Estimated by a model fitted to DFT

Within ML-estimated r2SCAN+rVV10, Pm-3m FeNi3(110) on R-3m Pt2Te3(0001) is found to have a W_sep of 2 J/m^2.
Within ML-estimated r2SCAN+rVV10, a film of cubic Bi₂Ru₂O₇(110) on cubic NaBr(110) (remark: this method failed a lab check: work of separation) is found to have a W_sep of 0.8 J/m^2.
Within ML-estimated r2SCAN+rVV10, a film of tetragonal CoGa₃(001) on cubic NaCl(100) (remark: this method failed a lab check: work of separation) is found to have a W_sep of 0.3 J/m^2.
Within ML-estimated r2SCAN+rVV10, Na(110) in contact with monazite-structured LaPO₄(010) (remark: this method failed a lab check: a work of adhesion's change between two substrates) is found to have a W_sep of 0.5 J/m^2.
Within ML-estimated r2SCAN+rVV10, a film of hexagonal TlInS₂(101̄0) on cubic MgSc₂S₄(100) is found to have a W_sep of 0.6 J/m^2.
Within ML-estimated r2SCAN+rVV10, a film of cubic FeNi₃(100) on cubic Mo₃Al₂C(100) is found to have a W_sep of 4.7 J/m^2.
Within ML-estimated r2SCAN+rVV10, Pd(001) in contact with N-terminated TaN(112̄1) (ε-TaN type) (remark: this method has passed no lab check, and failed one on pairs that react) is found to have a W_sep of 3.3 J/m^2.
Within ML-estimated r2SCAN+rVV10, Pm-3m ScPd3(100) on P43212 ZnP2(001) (remark: this method failed a lab check: work of separation) is found to have a W_sep of 1.9 J/m^2.
Pm-3m AuZn(110) on Pnnm OsAs2(010) was studied in ML-estimated r2SCAN+rVV10 (remark: this method failed a lab check: work of separation), where its W_sep equals 1.7 J/m^2.
Within ML-estimated r2SCAN+rVV10, a film of cubic C(100) on tetragonal SnO(001) is found to have a W_sep of 2.8 J/m^2.
Within ML-estimated r2SCAN+rVV10, Fm-3m Al(110) on P42/mnm V8N(100) is found to have a W_sep of 3.9 J/m^2.
a film of cubic SmRh(111) on cubic Li(110) was studied in ML-estimated r2SCAN+rVV10, where its W_sep equals 2 J/m^2.
Within ML-estimated r2SCAN+rVV10, a film of tetragonal Zr₃Si(100) on TaN(101̄1) [P6̄2m] is found to have a W_sep of 4.1 J/m^2.
Within ML-estimated r2SCAN+rVV10, P-62m Pd2Si(10-10) on I41/amd YVO4(100) (remark: this method failed a lab check: work of separation) is found to have a W_sep of 1 J/m^2.
Within ML-estimated r2SCAN+rVV10, a film of cubic Co₂MnSi(211) on cubic CeO₂(111) (remark: this method failed a lab check: work of separation) is found to have a W_sep of 2 J/m^2.
Within ML-estimated r2SCAN+rVV10, I4/mmm Mn2Au(001) on P63mc MgTe(10-10) (remark: this method failed a lab check: work of separation) is found to have a W_sep of 1 J/m^2.